# Values estimated by a neural network (not simulated directly)

In0.375Ga0.625P/ZnTe interface, pseudomorphic on GaSb(001) | ML-HSE06 with spin–orbit coupling (remark: this method failed a lab check) | barrier height for electrons going from the first layer to the second layer: 1.06 eV
amorphous (HfO2)0.528(SiO2)0.435(P2O5)0.036 | ML-r2SCAN with HSE06's shift (remark: a learned potential made the glass; this method failed a lab check) | estimated optical band gap (Tauc): 5.99 eV
CaNi2O4 [C2/m], at 300 K | ML-r2SCAN+U | monoisotopic lattice thermal conductivity: 12.0 W/m-K
I-42d MgGeAs2 (110) on a P212121 GeF2 (011) substrate | ML-r2SCAN+rVV10 with HSE06 band edges | barrier height for holes going from the film to the substrate: 2.07 eV
RbLi6OsO6 [R-3m] | ML-r2SCAN+U | elastic shear modulus: 54 GPa
GaAs0.6875P0.3125/Al0.3125Ga0.6875As0.625P0.375 interface, pseudomorphic on InAs(001) | ML-HSE06 with spin–orbit coupling (remark: this method failed a lab check) | barrier height for holes going from the first layer to the second layer: 0.18 eV
NaBi3O4Cl2(010) surface [Amm2], from the bulk band edges | ML-DFT-r2SCAN | VBM depth below vacuum: 6.57 eV
Hf2Pt3In [P4/mmm] | ML-DFT-r2SCAN | elastic shear modulus: 47.8 GPa
Gd2IrO5 [P-1], iridium vacancy defect (Vac_Ir) | ML-r2SCAN with HSE06 band edges (remark: further charges may be stable) | (+/0) charge transition level above the VBM: 0.43 eV
AgPtO3 [P-1] | ML-DFT-PBEsol | incompressibility: 132 GPa
Pm-3m FeCo(110) on Pnnm OsSb2(010) | ML-r2SCAN+rVV10 with HSE06 band edges (remark: this method failed a lab check) | barrier height Φ_Bn: 0.01 eV
zirconium (Zr) [P63/mmc], isolated Sc impurity | ML-DFT-r2SCAN | heat of solution ΔH_sol from the pure element: -0.02 eV
amorphous TaO1.024N0.984 | ML-r2SCAN+rVV10 (remark: a learned potential made the glass) | ρ: 8.52 g/cm^3
CsTaN2(001) surface [I-42d] | ML-r2SCAN+rVV10 | VBM depth below vacuum: 2.83 eV
monolayer α-In2Se3 (octahedral In down) on ZrTe2 | ML-r2SCAN+rVV10 with HSE06 band edges (remark: this method failed a lab check) | barrier height Φ_Bn: -0.11 eV
SrCaAg2Bi2 [P-3m1], (0001) surface | ML-DFT-r2SCAN | E_vac − E_F: 1.82 eV